Approximate values: calculated results with some random noise added.

The approximate DFT (r2SCAN) value of the migration barrier along [0 0 1] for K_i migration in SnO2 (P42/mnm, rutile, +1 charge state) is about 0.02 eV.
The pairing energy (neutral defects, energy released on pairing) obtained with approximate hybrid DFT (HSE06) for the Si_Ga-Si_Ga associate in zinc blende GaP (F-43m) is about 0.54 eV.
Density functional theory with approximate hybrid DFT (HSE06) puts the (0/2+) level relative to the valence band maximum for interstitial N next to interstitial N in monoclinic HfO2 (P21/c) at about 2.06 eV.
Estimated change in band lineup (AlAs minus GaAs) for the hydrogen interstitial at the interface between AlAs and the GaAs(001) substrate (1.56 × 10¹⁴ atoms per square centimeter) (remark: a nearly equal site gives another shift) (approximate DFT (r2SCAN)): about -0.1 eV.
With the approximate hybrid DFT (HSE06) functional, the metastable (-/0) level relative to the valence band maximum for the Al_Ga-F_i associate in wurtzite GaN (P63mc) (remark: Al_Ga–F_i can rearrange into a lower defect) works out to 0.77 eV.
For bismuth occupying the nitrogen site at the boundary between the Al0.25Ga0.75N layer and the underlying GaN(0001) (2.85 × 10¹⁴ atoms per square centimeter), the approximate hybrid DFT (HSE06) interface segregation energy with respect to a bulk-like site in Al0.25Ga0.75N is about -0.42 eV.
The approximate DFT (r2SCAN) number for the 2D migration barrier in the (1 0 0) plane of S_i migration in YF3 (Pnma, orthorhombic, -2 charge state) is 1.1 eV.
Approximate DFT (r2SCAN) interface segregation energy with respect to a bulk-like site in GaN for Be_Ga or Be_In at the In0.25Ga0.75N/GaN(0001) interface (2.85 × 10¹⁴ atoms per square centimeter): about -0.23 eV.
In approximate HSE06 with spin–orbit coupling, the CBO (second layer relative to the first layer) associated with the junction between GaAs0.0625Sb0.9375 and InAs on a (110) InAs substrate is about -0.78 eV.
The short answer is that the approximate hybrid DFT (HSE06) interface segregation energy with respect to a bulk-like site in Si0.5Ge0.5 for Pb in place of Ge or Si at the interface of Si0.5Ge0.5 on Ge(001) (1.55×10¹⁴ per cm²) (remark: the alloy is an ordered stand-in) is 0.0 eV.
The (2+/3+) level relative to the valence band maximum for the N_O-Zr_Sc associate in cubic Sc2O3 (Ia-3), according to approximate PBE0, is 2.3 eV.
System: the junction between PbSnO3 and Ca0.5Pb0.5HfO3 on a (001) PbSnO3 substrate (remark: this method failed a lab check: barrier for electrons); functional: approximate dielectric-dependent hybrid with spin–orbit coupling; CBO (second layer relative to the first layer): 1.80 eV.
Estimated migration barrier along [0 0 1] for F_i migration in HfSiO4 (I41/amd, zircon-type, -1 charge state) (approximate DFT (r2SCAN)): about 0.30 eV.
Approximate DFT (r2SCAN) predicts the 2D migration barrier in the (0 0 1) plane for O_i migration in SiC (P63mc, 4H, neutral) to be 3.0 eV.
For Ga on Hf's site next to interstitial H in HfZrO4 (Pc, an ordered alloy), approximate hybrid DFT (HSE06) gives the pairing energy (neutral defects, energy released on pairing) as 4.7 eV.
Q: What is the approximate hybrid DFT (HSE06) (0/+) level's depth below the conduction band minimum for the F_O-Ga_Zr associate in monoclinic ZrO2 (P21/c)? A: about 4.86 eV.
The approximate r2SCAN (VASP, unrelaxed, k points: 2) data give the segregation energy with respect to a bulk site for Ga-doped a-Ti0.50Si0.50/Si contact sample 14 (dopant on Si site 3, layer 2, coordination: 2 Ti + 4 Si) as -1.24 eV.
The approximate hybrid DFT (HSE06) prediction for the interface segregation energy with respect to a bulk-like site in In0.5Ga0.5As of Si in place of Ga or In at the interface of In0.5Ga0.5As on InP(001) (1.43×10¹⁴ per cm²) (remark: another sort of site lies lower) is 0.03 eV.
